Estimates, from a fitted model

# ML-estimated thermal conductivity [W/mK]; ML-estimated volume per atom [Å³ per atom]; ML-estimated melting temperature T_m [kelvins]; ML-estimated formation enthalpy [eV/at.]; ML-estimated highest phonon frequency [cm-1]
TiGa2GeSe6: 1.02 25 1025 -0.77 340
Rb2Se3Zr: 0.94 34 1238 -1.54 270
Mg₅Sb₃O₁₂F: 4.28 11.1 1955 -2.49 850
Sc₂Ge₂Mo₂W₂S₁₅: 3.26 21 1340 -0.98 480
LiCaSb: 2.97 25 1471 -1.03 340
Hf₂.₈₂Ti₀.₁₈Ni₃Sb₄: 2.67 18.4 1732 -0.65 280
LiSrF₃: 3.51 11.7 1239 -3.83 400
Sc₀.₅₃Al₀.₄₇N: 13.5 10.8 2400 -1.84 750
CsSbSe₂O: 0.72 31 754 -0.97 610
CeSbS₂O: 0.91 21 1413 -1.90 480
Ti₀.₉V₀.₁O₂: 4.19 10.7 1938 -3.20 840
Li₀.₀₄V₂B₀.₉₆O: 22.5 9.4 2239 -1.47 760
CsAg2Br3: 0.170 33 623 -1.03 170
AgRbI2: 0.329 39 685 -1.01 120
GeTe₀.₆Se₀.₄ (No. 225): 1.49 25 927 -0.20 120
Cs₄ZnF₆: 0.64 23 886 -2.89 360
Tl₃BiBr₆ (No. 84): 0.268 34 620 -0.84 150
Ca₄Cd₂Ge₃: 1.39 25 1336 -0.58 230
CsYSe₂: 1.79 32 1715 -2.01 190
Cs₂ZrSO₆: 1.59 17.7 1466 -2.53 1100
ErCdNi₄ (No. 216): 27.0 14.3 1504 -0.35 300
Al₀.₇₃Ga₀.₂₇N: 30.6 10.7 2429 -1.40 780
LaPrFe₂O₆: 3.90 12.1 1924 -2.82 670
KNdTi2O6 (Pm-3m): 3.40 12.0 1988 -3.34 770